Surrogate-model predictions

| crystal | method | remark | work of separation [J/m²] |
|---|---|---|---|
| ThNi2(0001) on top of AlP(111)B | estimated r2SCAN+rVV10 | this method failed a lab check: work of separation | 3.54 |
| Mo(100) on top of RuSb2(101) | estimated r2SCAN+rVV10 | this method failed a lab check: work of separation | 3.33 |
| NiAl(110) bonded to N-terminated δ-MoN-structured MoN(11−20) | estimated r2SCAN+rVV10 | this method has passed no lab check, and failed one on pairs that react | 1.63 |
| TlBiS2(0001) on top of PbS(111) | estimated r2SCAN+rVV10 | - | 0.79 |
| P63/mmc NbSe2(0001) on R3m ZrCl2(0001) | estimated r2SCAN+rVV10 | this method failed a lab check: work of separation | 0.37 |
| NiCl2(0001) on top of DyCl3(010) | estimated r2SCAN+rVV10 | - | 0.19 |
| P63/mmc Ti3AlC2(0001) on Cmcm ZrSi(111) | estimated r2SCAN+rVV10 | - | 3.66 |
| MoN(10-10) on top of XeF2(101) | estimated r2SCAN+rVV10 | this method failed a lab check: work of separation | 3.47 |
| Pm-3m HoTl(110) on Pna21 ZnSiN2(100) | estimated r2SCAN+rVV10 | this method failed a lab check: work of separation | 2.41 |
| Ccce AuSn4(110) on Pmn21 Ag3PS4(100) | estimated r2SCAN+rVV10 | this method failed a lab check: work of separation | 0.78 |
| RbDyS2(10-11) on top of SrMg2N2(0001) | estimated r2SCAN+rVV10 | - | 0.55 |
| Ga2AsP(001) [zincblende (100)] on top of CaZn2P2(10-11) | estimated r2SCAN+rVV10 | - | 0.92 |
| Cmcm ZrSi(001) on P63/mmc K3P(0001) | estimated r2SCAN+rVV10 | this method failed a lab check: work of separation | 0.69 |
| FeCo(110) on top of V2AlC(0001) | estimated r2SCAN+rVV10 | - | 5.32 |
| SiO2(001) (P4_12_12) on top of PdS2(001) | estimated r2SCAN+rVV10 | - | 0.6 |
| Pm-3m RuAl(100) on Fm-3m HoN(100) | estimated r2SCAN+rVV10 | this method failed a lab check: work of separation | 3.27 |
| MgB2(10-10) on top of Ti3O(0001) | estimated r2SCAN+rVV10 | - | 6.1 |
| I41/a SrMoO4(001) on P4/nmm AgLaOS(001) | estimated r2SCAN+rVV10 | - | 0.57 |
| Zr(0001) bonded to orthorhombic perovskite-structured SrSnO3(001) | estimated r2SCAN+rVV10 | this method failed a lab check: a work of adhesion's change between two substrates | 4.63 |
| Pm-3m ErMg(110) on Fd-3m LiZn(110) | estimated r2SCAN+rVV10 | - | 1.92 |
| TbZn(100) on top of SiO2(100) (I-42d) | estimated r2SCAN+rVV10 | this method failed a lab check: work of separation | 3.1 |
| hexagonal BN(0001) on top of TlInSe2(211) | estimated r2SCAN+rVV10 | - | 0.28 |
| SnF4(001) on top of SrO(100) | estimated r2SCAN+rVV10 | - | 0.43 |
| TiH2(112) on top of Cu(111) | estimated r2SCAN+rVV10 | - | 2.35 |
| FeB(210) on top of TiGe2(111) | estimated r2SCAN+rVV10 | - | 2.24 |
| Gd2BiO2(001) on top of ZrNi3(10-10) | estimated r2SCAN+rVV10 | - | 2.88 |
| Lu2Si2O7(110) on top of hexagonal BN(0001) | estimated r2SCAN+rVV10 | - | 0.33 |
| Nb2AlC(0001) on top of RuO2(101) | estimated r2SCAN+rVV10 | - | 5.26 |
| CaCd2Sb2(0001) on top of CuBSe2(101) | estimated r2SCAN+rVV10 | - | 0.74 |
| PtS(101) on top of LaVO4(001) | estimated r2SCAN+rVV10 | - | 0.71 |
| Ti2GaN(0001) on top of BaCO3(001) | estimated r2SCAN+rVV10 | this method failed a lab check: work of separation | 0.43 |
| Ni3S2(10-11) on top of Mo2C(101) | estimated r2SCAN+rVV10 | - | 2.63 |